| Crystal | Method | Remark | WF_eff [eV] |
|---|---|---|---|
| Ag3Au on amorphous Al2O3 | ML-r2SCAN meta-GGA | a learned potential made the glass; this method failed a lab check | 4.3 |